Estimated by a model fitted to DFT

Crystal  Theory  Remark  Ideal work of separation [J/m2]
cubic LaSe(100) deposited on half-Heusler YNiSb(110)  ML-estimated r2SCAN+rVV10  this method failed a lab check: work of separation  1.55